Neural-network predictions for materials that may not exist (not simulated directly).

When the (310) surface of cubic La<sub>3</sub>Ru<sub>4</sub>Al intermetallic in Im-3m is calculated with ML-RPBE, the adsorption energy of O by RPBE is -1.39 eV.
We ran ML-r2SCAN+rVV10 with HSE06 band edges on a cubic ZrRu(110) contact to tetragonal AlInP<sub>2</sub>(100) [zincblende (110)] (remark: this method failed a lab check) and found that its electron barrier is 0.72 eV.
When the (131) surface of orthorhombic ordered Y<sub>2</sub>ScAl<sub>1.5</sub>Ga<sub>4.5</sub>Rh<sub>3</sub> in Cmc2<sub>1</sub> is calculated with ML-r²SCAN, the work function is 3.93 eV.
We ran ML-HSE on trigonal TiPb<sub>4</sub>Se<sub>3</sub>O<sub>3</sub> in P3<sub>1</sub> and found that its predicted band gap is 1.94 eV.